Machine-learning estimates for real and hypothetical materials (not first-principles results).

F5NaORb2Sn (I4mm) was studied in ML-DFT (r2SCAN), where its cohesive energy per atom equals 4.06 eV per atom.
Within ML-r2SCAN+U, BeCrO8V2 (P-1) is found to have a μ_0M_s of 0.206 T.
Within ML-DFT (r2SCAN), Cu2ZnCr3S8 (Cmmm) is found to have an elastic stiffness C12 of 67 GPa.
Fm-3m Ag(100) on F-43m ZrCoBi(100) was studied in ML-r2SCAN+rVV10, where its potential step due to the interface dipole equals 0.67 eV.